{"compound": "Cu8ScS8", "space_group": "P21/m", "method": "ML-r²SCAN", "average acoustic velocity [km s⁻¹]": 2.68}
{"compound": "Ga5Ag14Pd7Au10", "space_group": "R3m, no. 160", "method": "ML-r²SCAN", "average acoustic velocity [km s⁻¹]": 1.68}
{"compound": "Hf4MgCr6O23", "space_group": "Pnma", "method": "ML-r2SCAN+U", "average acoustic velocity [km s⁻¹]": 3.60}
{"compound": "V6Co23", "space_group": "Fm-3m", "method": "ML-r²SCAN", "average acoustic velocity [km s⁻¹]": 3.91}
{"compound": "Tm2Mg2C", "space_group": "R-3m, no. 166", "method": "ML-r²SCAN", "average acoustic velocity [km s⁻¹]": 2.61}
{"compound": "Sr2Au3Ga4Bi", "space_group": "P-4m2, no. 115", "method": "ML-r²SCAN", "average acoustic velocity [km s⁻¹]": 1.69}
{"compound": "Ca3Ga2Cu7", "space_group": "R-3m, no. 166", "method": "ML-r²SCAN", "average acoustic velocity [km s⁻¹]": 2.59}
{"compound": "TlIn3S3", "space_group": "Pnnm", "method": "ML-r²SCAN", "average acoustic velocity [km s⁻¹]": 1.98}
{"compound": "MgV4N8", "space_group": "Pm, no. 6", "method": "ML-r2SCAN+rVV10", "average acoustic velocity [km s⁻¹]": 4.44}
{"compound": "cesium selenide", "space_group": "Fm-3m, no. 225", "method": "ML-r2SCAN+rVV10", "average acoustic velocity [km s⁻¹]": 1.26}
{"compound": "Sr2ScPd4Ge3", "space_group": "P-4m2, no. 115", "method": "ML-r²SCAN", "average acoustic velocity [km s⁻¹]": 2.38}
{"compound": "LuMoGe", "space_group": "Cmcm, no. 63", "method": "ML-r²SCAN", "average acoustic velocity [km s⁻¹]": 2.91}
{"compound": "EuPdSn", "space_group": "P213, no. 198", "method": "ML-r²SCAN", "average acoustic velocity [km s⁻¹]": 1.52}
{"compound": "Sr21Ca28Sn28P2Rh", "space_group": "P21/m, no. 11", "method": "ML-r²SCAN", "average acoustic velocity [km s⁻¹]": 2.59}
{"compound": "BaSnS2", "space_group": "P21/m", "method": "ML-r2SCAN+rVV10", "average acoustic velocity [km s⁻¹]": 2.36}
{"compound": "Mo4CrSi3", "space_group": "I4/mcm, no. 140", "method": "ML-r²SCAN", "average acoustic velocity [km s⁻¹]": 4.54}
{"compound": "PrTlPtBr2F6", "space_group": "P-1, no. 2", "method": "ML-r²SCAN", "average acoustic velocity [km s⁻¹]": 1.54}
{"compound": "GeSb2Se4", "space_group": "R-3m, no. 166", "method": "ML-r2SCAN+rVV10", "average acoustic velocity [km s⁻¹]": 2.33}
{"compound": "CuMnO3", "space_group": "Pnma", "method": "ML-r2SCAN+U", "average acoustic velocity [km s⁻¹]": 4.45}
{"compound": "La3Dy7Al21In7Bi7", "space_group": "P21/m", "method": "ML-r²SCAN", "average acoustic velocity [km s⁻¹]": 2.61}
{"compound": "Bi2Se2O", "space_group": "Immm", "method": "ML-r2SCAN+rVV10", "average acoustic velocity [km s⁻¹]": 1.78}
{"compound": "C2H4AgP5O5", "space_group": "Cc, no. 9", "method": "ML-r2SCAN+rVV10", "average acoustic velocity [km s⁻¹]": 2.24}
{"compound": "Hf6ZrMn8VZn8", "space_group": "P-62m, no. 189", "method": "ML-r²SCAN", "average acoustic velocity [km s⁻¹]": 2.81}
{"compound": "InNiCrO5", "space_group": "P-1, no. 2", "method": "ML-r2SCAN+U", "average acoustic velocity [km s⁻¹]": 3.42}
{"compound": "SrMn2InMoF11", "space_group": "Pm, no. 6", "method": "ML-r2SCAN+U", "average acoustic velocity [km s⁻¹]": 2.19}
{"compound": "Mg5PtGa4", "space_group": "P4/mmm, no. 123", "method": "ML-r²SCAN", "average acoustic velocity [km s⁻¹]": 1.91}
{"compound": "La3Y2Co10", "space_group": "R-3m, no. 166", "method": "ML-r²SCAN", "average acoustic velocity [km s⁻¹]": 1.81}
{"compound": "CaZn3Si2", "space_group": "P6/mmm, no. 191", "method": "ML-r²SCAN", "average acoustic velocity [km s⁻¹]": 3.25}
{"compound": "Na3ZnHg2Bi3F18", "space_group": "I4/mmm, no. 139", "method": "ML-r²SCAN", "average acoustic velocity [km s⁻¹]": 2.15}
{"compound": "BaNi(PO4)2", "space_group": "C2/m", "method": "ML-r2SCAN+U", "average acoustic velocity [km s⁻¹]": 3.85}
{"compound": "LiMg3V6O17", "space_group": "R3m, no. 160", "method": "ML-r2SCAN+U", "average acoustic velocity [km s⁻¹]": 4.41}
{"compound": "La21Sn6Ir18W2", "space_group": "Imm2", "method": "ML-r²SCAN", "average acoustic velocity [km s⁻¹]": 1.91}